Estimates, from a fitted model

For each compound: ML-estimated Debye temperature [K]; ML-estimated bulk modulus [GPa]; ML-estimated thermal conductivity [W/(m K)]; ML-estimated formation energy [eV/atom]; ML-estimated highest phonon frequency [cm⁻¹]
gadolinium platinum silicide (GdPtSi3) 351, 129, 18, -0.80, 398
Zr5SiSb3 327, 117, 7.3, -0.95, 337
Tm3Zn9(OH)19Cl8 317, 46.6, 1.7, -1.67, 2702
lithium copper sulfide (LiCu2S2) [No. 139] 302, 66, 9, -0.64, 416
intermetallic SrIn2Au8 153, 101, 24, -0.30, 171
barium rhodium oxide (Ba4Rh3O10) 305, 107, 1.5, -2.02, 678
strontium copper arsenide (SrCu8As4) 243, 84, 10, -0.23, 238
nickel boride (Ni7B3) 505, 243, 37, -0.26, 582
intermetallic CuCoTaGa [No. 216] 280, 183, 12, -0.27, 219
intermetallic YbAl9Pt3 370, 128, 21, -0.78, 386
intermetallic PrSr0.95Cd0.05Zn0.95 167, 26.4, 6.0, -0.21, 139
intermetallic NaBi2 123, 32.7, 23, -0.24, 126
Sr2AgBi0.56W0.44O6 320, 114, 1.4, -2.03, 738
intermetallic Cs0.97La0.03 41.1, 2.09, 15, -0.07, 141
neodymium boride (NdB12) 995, 214, 73, -0.30, 1107
Mo5P1.45B1.55 [No. 140] 479, 278, 21, -0.42, 600
intermetallic YCrBi 221, 65, 3.2, -0.50, 207